Estimated by a model fitted to DFT

O-terminated PtCoO2(01−11) covered by CuAu(101)
functional: ML-predicted r2SCAN+rVV10
remark: this method has passed no lab check, and failed one on pairs that react
ideal work of separation: 1.8 J/m²

cubic Cs(100)/cubic Mg3P2(100)
functional: ML-predicted r2SCAN+rVV10
remark: this method failed a lab check: work of separation
ideal work of separation: 0.94 J/m²

orthorhombic BaPd(010)/cubic Ni3Ge(100)
functional: ML-predicted r2SCAN+rVV10
ideal work of separation: 2.09 J/m²

hexagonal WC(11-20)/hexagonal V2AlC(0001)
functional: ML-predicted r2SCAN+rVV10
ideal work of separation: 6.19 J/m²

cubic FeNi3(111)/cubic Fe3O4(100)
functional: ML-predicted r2SCAN+rVV10
ideal work of separation: 2.11 J/m²

La(001) on VN(110) (rock salt structure)
functional: ML-predicted r2SCAN+rVV10
remark: this method has passed no lab check, and failed one on pairs that react
ideal work of separation: 3.04 J/m²

polar orthorhombic hafnia-structured HfO2(100) covered by W(110)
functional: ML-predicted r2SCAN+rVV10
remark: this method failed a lab check: a work of adhesion's change between two substrates
ideal work of separation: 2.15 J/m²

orthorhombic Gd3NbO7(010)/trigonal Rb2PtC2(10-10)
functional: ML-predicted r2SCAN+rVV10
ideal work of separation: 0.7 J/m²

orthorhombic AuSn4(001)/trigonal BaZnO2(10-10)
functional: ML-predicted r2SCAN+rVV10
remark: this method failed a lab check: work of separation
ideal work of separation: 0.95 J/m²

Pnma FeB(001) on Pm-3m ScPt3(110)
functional: ML-predicted r2SCAN+rVV10
ideal work of separation: 3.89 J/m²

cubic TiN(100)/cubic HfW2(110)
functional: ML-predicted r2SCAN+rVV10
ideal work of separation: 3.25 J/m²

Mo-terminated Mo3Si(001) covered by Ru(0001)
functional: ML-predicted r2SCAN+rVV10
remark: this method has passed no lab check, and failed one on pairs that react
ideal work of separation: 4.43 J/m²

Fm-3m GeTe(100) on P21/c Ag2SiS3(001)
functional: ML-predicted r2SCAN+rVV10
ideal work of separation: 0.37 J/m²

cubic LiTl(110)/rhombohedral ScBO3(10-11)
functional: ML-predicted r2SCAN+rVV10
remark: this method failed a lab check: work of separation
ideal work of separation: 0.83 J/m²

monoclinic MnPS3(001)/trigonal Ba5Nb4O15(0001)
functional: ML-predicted r2SCAN+rVV10
ideal work of separation: 0.38 J/m²

cubic SiGe(110)/monoclinic Pb2O3(100)
functional: ML-predicted r2SCAN+rVV10
ideal work of separation: 2.2 J/m²